ML-r²SCAN+rVV10 predicts that hexagonal Ba$_2$PdAuBi$_2$ [P$\bar{6}$m2] has a reflectivity at 550 nm of 43.8 %.
ML-r2SCAN gives AgNi4Ga [F-43m] a bulk modulus of 172 GPa.
ML-r2SCAN predicts that monoclinic Ti$_{12}$Al$_4$CoIr [P2$_1$/m] has an average elastic wave velocity v$_m$ of 3.78 km/s.
ML-r²SCAN + spin-orbit coupling predicts that C18H15ClN2O2 [P-1] has an electronic band gap at the r2SCAN+SOC level of 2.76 eV.
ML-r²SCAN+rVV10 predicts that LaNbSe4 [P21/c] has a D$_{calc}$ of 5.87 g cm⁻³.
ML-r2SCAN predicts that orthorhombic AgInGeSe$_4$ [Imma] has a max. polar LO freq. of 240 cm⁻¹.
ML-r²SCAN+rVV10 with HSE06 band edges predicts that aluminum incorporated on the germanium sublattice in monoclinic PdGeS$_3$ [C2/m] (remark: further charges may be stable) has an E$_{CBM}$ - E(−/0) of 1.94 eV.
ML-r2SCAN predicts that hexagonal LaNi$_3$PdB [P6/mmm] has a small-sphere absorption in water over the 400–700 nm range of 14.5 μm²/μm³.
ML-r²SCAN+rVV10 and r²SCAN predicts that trigonal Mg$_3$Te$_2$Se [P3m1] has a maximum longitudinal piezoelectric stress coefficient of 0.29 C/m2.
ML-r2SCAN gives hexagonal Fe$_5$NbGa$_3$ [P6$_3$/mcm] a ħω_p,min of 2.56 eV.
ML-r²SCAN+rVV10 predicts that amorphous Si$_{0.54}$B$_{0.46}$ (mass density 1.993 g cm⁻³) (remark: a learned potential made the glass) has an average nearest-neighbor bond length of 2.074 Å.
ML-r2SCAN predicts that tetragonal Y$_4$ScPd [P4/mmm] has an unscreened plasma energy of the conduction electrons of 2.75 eV.
ML-HSE06 predicts that the triclinic CdGa$_2$SeS$_3$ (201) surface [P1] (from the bulk band edges) has an electron affinity χ of 4.14 eV.
ML-r2SCAN predicts that AgSnPd3Au3 [P4/mmm] has a 33 component of the elastic stiffness tensor in Voigt notation of 170 GPa.
ML-r2SCAN predicts that orthorhombic Sc$_4$AuSbO [Cmcm] has a cohesive energy with SOC of 5.08 eV/atom.
ML-r2SCAN predicts that tetragonal SrAu$_2$V$_2$ [P4/nmm] has a DFT+SOC formation energy of -0.31 eV/atom.
ML-r2SCAN predicts that tetragonal V$_5$ZnCr$_4$PtRh$_4$ [P4/mmm] has an average interband ε₂ between 800 and 2500 nm of 46.9.
ML-r²SCAN+rVV10 predicts that C32H26N2 [I23] has a speed of longitudinal sound waves of 3.54 km/s.
ML-r2SCAN predicts that monoclinic Zn$_2$CrO$_4$(TeO$_3$) [P2$_1$] has an average energy of the polar longitudinal-optic modes of 47.1 meV.
ML-r²SCAN+rVV10 predicts that monoclinic Mn$_3$HgGe$_7$F$_{22}$ [Cm] has a predicted minimum direct band gap of 2.71 eV.
ML-r²SCAN+rVV10 predicts that tetragonal Cs$_2$ScCuP$_2$ [P$\bar{4}$m2] has a κ$_{min}$ of 0.472 W/m-K.
ML-HSE06 gives oxygen incorporated on the arsenic sublattice in orthorhombic Ca$_2$CdAs$_2$ [Cmc2$_1$] (remark: further charges may be stable) an E$_{CBM}$ - E(0/+) of 0.51 eV.
ML-r²SCAN+U gives orthorhombic CdCoGe$_2$O$_6$ [C222$_1$] (at 300 K) a wave-like tunneling share of κ$_L$ in percent of 9.9.
ML-r2SCAN gives CdBeGe2P4 [I-4] an IR intensity summed over all modes of 2314 km/mol.